This document contains no calculations or measurements, only machine-learned estimates of what each named method would give. Some random noise has been added.

For the Hf (hcp)/Si(110) interface with interstitial Sc (remark: an idealized interface), we find the surrogate r2SCAN segregation energy per atom (most stable interface position minus a position inside the semiconductor) to be -2.6 eV.
The surrogate r2SCAN prediction for the minimum segregation energy (interface minus semiconductor interior, at the most favourable site) of a single N atom replacing Ge at the interface of Ge(110) with an overlayer of WSi2 (remark: an idealized interface) is -2.5 eV.
For the segregation energy of the WGe2/Si(111) heterointerface hosting Al on the Si sublattice (remark: an idealized interface), surrogate r2SCAN yields -1.3 eV.
The surrogate r2SCAN prediction for the minimum segregation energy (interface minus semiconductor interior, at the most favourable site) of an interstitial Pt atom at the interface of Si(110) with an overlayer of ZrSi2 (C49) (remark: an idealized interface) is -2.9 eV.
The surrogate r2SCAN data give the dopant segregation energy (best interface site relative to the semiconductor interior, negative if the interface is preferred) for the Cl interstitial at the Si(001) face beneath a layer of amorphous Al0.6Si0.4O1.7 (remark: an idealized interface; a learned potential made the glass) as about -1.8 eV.
Density functional theory with surrogate r2SCAN puts the best-site segregation energy (interface minus semiconductor interior) for Ge on the Si sublattice sitting between the Bi film and the Si(111) surface (remark: an idealized interface) at about 0.0 eV.
Result for Be on a host lattice site at the plane of contact between amorphous Hf0.5Zr0.5O1.45N0.36 and Si(001) (remark: an idealized interface; a learned potential made the glass), surrogate r2SCAN level, interfacial segregation energy (energy at the preferred interface site, taking the semiconductor interior as zero): -0.2 eV.
